Estimated by a model fitted to DFT

monoclinic hafnium oxide, Cu-Ag pair (Cuᵢ–Ag_Hf) by ML-predicted hybrid DFT (HSE06) → binding energy for Ag_Hf (q = -3) + Cuᵢ (q = +1) ⇌ (Ag_Hf–Cuᵢ) (q = -2) (positive means attraction) 1.43 eV
diamond cubic silicon, defect pair of interstitial vanadium and B at a substitutional site by ML-estimated hybrid DFT (HSE06) → binding energy for Fermi level at the conduction band minimum (positive means attraction) 0.4 eV
monoclinic zirconia, F-W pair (Fᵢ–W_Zr) by estimated hybrid DFT (HSE06) → binding energy for W_Zr (q = +2) + Fᵢ (q = -1) ⇌ (W_Zr–Fᵢ) (q = +1) (positive means attraction) 0.63 eV
wurtzite gallium nitride in P6₃mc, K-Sn pair (Kᵢ–Sn_Ga) by surrogate hybrid DFT (HSE06) → binding energy for Sn_Ga (q = +1) + Kᵢ (q = +1) + 2 e⁻ ⇌ (Sn_Ga–Kᵢ) (q = 0) (positive means attraction) -0.23 eV
HfZrO4 in Pc, La on Zr's site next to P on O's site, an ordered alloy by ML-predicted hybrid DFT (HSE06) → binding energy for La_Zr (q = -1) + P_O (q = +1) ⇌ (La_Zr–P_O) (q = 0) (positive means attraction) 0.58 eV
alpha-quartz SiO2 in P3221, interstitial Na next to interstitial O by ML-predicted hybrid DFT (HSE06) → binding energy for Naᵢ (q = +1) + Oᵢ (q = -2) ⇌ (Naᵢ–Oᵢ) (q = -1) (positive means attraction) 2.9 eV
4H-silicon carbide, Cu-F pair (Cuᵢ–F_Si) by ML-predicted hybrid DFT (HSE06) → binding energy for neutral defects (positive means attraction) 3.02 eV
α-quartz GeO2 in P3121, P on Ge's site next to Zn on Ge's site by ML-estimated hybrid DFT (HSE06) → binding energy for P_Ge (q = +1) + Zn_Ge (q = -2) ⇌ (P_Ge–Zn_Ge) (q = -1) (positive means attraction) 1.82 eV
zinc-blende indium phosphide in F4̄3m, Li-Cu pair (Liᵢ–Cu_In) by estimated hybrid DFT (HSE06) → binding energy for Cu_In (q = -2) + Liᵢ (q = +1) ⇌ (Cu_In–Liᵢ) (q = -1) (positive means attraction) 0.93 eV
cubic diamond (carbon), Zn-O pair (ZnC–OC) by ML-estimated hybrid DFT (HSE06) → binding energy for Fermi level at the valence band maximum (positive means attraction) 3.48 eV